Machine-learning estimates, not calculations

ML-estimated HSE06 run on polar orthorhombic HfO2, single C interstitial immediately neighbouring Se on the O sublattice (remark: shallow levels aren't counted) finished: transition level above valence band (+6/+4) = 1 eV